# Predictions of a model fitted to DFT for real and hypothetical materials (not calculations)

Calculations on Na3CeSn2Se6 [#139] with ML-r2SCAN+rVV10 yield a bulk modulus of 43 GPa.
With ML-r2SCAN+rVV10, we obtain for NiInTe2 [#160] a bulk modulus of 40 GPa.
Calculations on NiMn(SeO4)2 [C2221] with ML-r2SCAN+U yield a bulk modulus of 66 GPa.
Calculations on Li(SO2)(AsF6) [#14] with ML-r2SCAN meta-GGA yield a bulk modulus of 15 GPa.